Sr6Er3Mg6InSn2 in Cmmm was studied in ML-DFT (r2SCAN), where its formation energy per atom equals -0.30 eV per atom.
the aluminum(110)/monolayer zirconium trisulfide junction was studied in ML-r2SCAN+rVV10, where its work of separation without relaxation equals 1.38 J/m².
Ni16Ga2Hf4Y7 in I-4, no. 82 was studied in ML-PBEsol+SOC, where its intrinsic resistivity at 300 K equals 105 μΩ·cm.
Within ML-r2SCAN, quasi-harmonic to first order, CuTaTiN in P-3m1, no. 164 is found to have a mean linear thermal expansion coefficient at 300 K from r2SCAN of 8.6 ppm/K.
Within ML-r2SCAN+rVV10 with HSE06 band edges, rhombohedral RbHoSe2(0001) on top of hexagonal zinc oxide (0001)A (remark: 4f levels left out) is found to have a valence-band edge of the film above that of the substrate of 2.23 eV.
Cu4GeTe6C3 in Imm2, no. 44 was studied in ML-r2SCAN+rVV10, where its compression modulus equals 68 GPa.
Within ML-r2SCAN+rVV10, Sn26H34Br2N6O4 in P-1, no. 2 is found to have a hole eff. mass of 1.63 m_e.
Within ML-DFT (r2SCAN), Zn2YbSb2(0001) surface in P-3m1, no. 164 is found to have an electron work function of 4.18 eV.
MoNb2SiTe6 in P321, no. 150 was studied in ML-r2SCAN+rVV10, where its CBM effective mass equals 0.72 m_e.
a-GeSi (atomic ratio Ge:Si = 26:74) was studied in ML-r2SCAN+D3 (remark: a learned potential made the glass), where its formation energy per atom equals -0.45 eV per atom.
Within ML-r2SCAN+rVV10, orthorhombic IrGe(001) on top of cubic perovskite strontium manganite (100) (remark: this method failed a lab check) is found to have an interface separation energy of 2.50 J/m².
Within ML-hybrid DFT (HSE06), a-SiSbTeS (atomic ratio Si:Sb:Te:S = 8:6:78:8) (remark: a learned potential made the glass) is found to have an estimated gap without tail states of 1.30 eV.
Within ML-DFT (r2SCAN), the scandium antimonide/cadmium telluride (110) interface is found to have an interface energy per unit area of -0.03 J/m².
Ba2SnAs4 in I-42d (at 300 K) was studied in ML-DFT (r2SCAN), where its lattice thermal conductivity κ_l in the absence of isotopic disorder equals 0.93 W m-1 K-1.
C10H8Cl2CuN2 in P-1 was studied in ML-r2SCAN+rVV10, where its estimated band gap equals 1.38 eV.
MoC2Cl2O6F6 in P-1, no. 2 was studied in ML-r2SCAN+rVV10 and HSE06, where its high-frequency dielectric constant equals 2.58.